We used a machine-learned model to estimate what the named method would give for every value below; these are not calculations or measurements. Some random noise has been added.

At the ML-predicted HSE06 level, the binding energy (energy released when two neutral defects form a neutral pair) for substitutional Be on the Ge site directly beside substitutional Pd on the Ge site in SiGe, ordered as zinc blende (the real alloy is random) is 0.44 eV.
We report the ML-predicted HSE06 pair binding energy (neutral charge states, negative if unbound) for a defect pair in wurtzite GaN with S at an interstitial site next to a single Mo atom replacing Ga as 1.3 eV.
For Te substituting for N immediately neighbouring the N vacancy in β-Si3N4 (remark: all defects neutral), we find the ML-predicted HSE06 defect-pair binding energy to be 2.3 eV.
The predicted interstitial trapping energy for the complex formed when a single Ti interstitial joins the BiV cluster in Ge (remark: all defects neutral), using ML-predicted HSE06, is 2.75 eV.
In ML-predicted HSE06, the stepwise interstitial binding energy associated with Mn at an interstitial site added to the vacancy-dopant cluster Ge2V in silicon (remark: all defects neutral) is 3.7 eV.
For interstitial N paired with Zr at an interstitial site at nearest-neighbour distance in SiGe, ordered as zinc blende (the real alloy is random) (remark: all defects neutral), we find the ML-predicted HSE06 defect-defect binding energy to be 2.40 eV.
